Estimated by a model fitted to DFT

Au (111) on top of Mg-terminated aluminium diboride-structured MgB2 (0001) by estimated r2SCAN+rVV10 (remark: this method has passed no lab check, and failed one on pairs that react) → work of separation 3.03 J/m^2
monoclinic Pd5B2 (100) on a monoclinic MoO2 (010) substrate by estimated r2SCAN+rVV10 → work of separation 1.41 J/m^2
hexagonal WN (10-10) on a tetragonal Ni2B (211) substrate by estimated r2SCAN+rVV10 → work of separation 2.15 J/m^2
face-centered cubic Au (110) on a cubic CeO2 (110) substrate by estimated r2SCAN+rVV10 (remark: this method failed a lab check: work of separation) → work of separation 0.95 J/m^2
TaN (10-10) [P-6m2] on a tetragonal Mo2N (100) substrate by estimated r2SCAN+rVV10 → work of separation 3.83 J/m^2
tetragonal GeO2 (110) on a cubic Mg2Si (110) substrate by estimated r2SCAN+rVV10 → work of separation 2.07 J/m^2
orthorhombic Y3Ge5 (010) on a bct In (101) substrate by estimated r2SCAN+rVV10 → work of separation 1.26 J/m^2
hexagonal ZrNi3 (10-10) on a fcc Cu (100) substrate by estimated r2SCAN+rVV10 → work of separation 3.95 J/m^2
hexagonal MoN (11-20) on a rhombohedral SnSb2Te4 (0001) substrate by estimated r2SCAN+rVV10 (remark: this method failed a lab check: work of separation) → work of separation 1.35 J/m^2
body-centered cubic Nb (110) on an orthorhombic LaInO3 (001) substrate by estimated r2SCAN+rVV10 (remark: this method failed a lab check: work of separation) → work of separation 3.52 J/m^2
face-centered cubic Pt (111) on a monoclinic HfTe3 (001) substrate by estimated r2SCAN+rVV10 → work of separation 1.51 J/m^2
hexagonal PdTe (10-10) on a tetragonal Bi2O2Te (112) substrate by estimated r2SCAN+rVV10 (remark: this method failed a lab check: work of separation) → work of separation 0.45 J/m^2
R-3m RbLaSe2(10-14) on P42/mnm MgH2(100) by estimated r2SCAN+rVV10 → work of separation 0.6 J/m^2
cubic LaPd3 (110) on a rhombohedral Ba3Nb2O8 (0001) substrate by estimated r2SCAN+rVV10 (remark: this method failed a lab check: work of separation) → work of separation 1.01 J/m^2
rhombohedral GaBO3 (10-14) on a tetragonal BAsO4 (100) substrate by estimated r2SCAN+rVV10 → work of separation 0.5 J/m^2
hexagonal Ti (0001) on a body-centered cubic K (110) substrate by estimated r2SCAN+rVV10 → work of separation 0.92 J/m^2
Fm-3m YSe(100) on Fm-3m ScAs(100) by estimated r2SCAN+rVV10 → work of separation 1.41 J/m^2
tetragonal Ti5Se4 (100) on a rhombohedral IrF3 (01-12) substrate by estimated r2SCAN+rVV10 (remark: this method failed a lab check: work of separation) → work of separation 1.55 J/m^2
cubic SrTiO3 (110) on a rhombohedral AgScO2 (0001) substrate by estimated r2SCAN+rVV10 → work of separation 0.97 J/m^2
monoclinic Cu6Sn5 (100) on a rhombohedral BaTiF6 (01-12) substrate by estimated r2SCAN+rVV10 (remark: this method failed a lab check: work of separation) → work of separation 0.42 J/m^2
Fm-3m NbN(100) on R-3m Bi3Se4(0001) by estimated r2SCAN+rVV10 → work of separation 1.2 J/m^2
I-42m Cu2CdSiTe4(110) on P21/c As2Se3(010) by estimated r2SCAN+rVV10 → work of separation 0.32 J/m^2
face-centered cubic Rh (100) on a hexagonal YSi2 (11-20) substrate by estimated r2SCAN+rVV10 → work of separation 4.31 J/m^2
hexagonal Nb3S4 (10-10) on a B2 TlCl (110) substrate by estimated r2SCAN+rVV10 (remark: this method failed a lab check: work of separation) → work of separation 1.14 J/m^2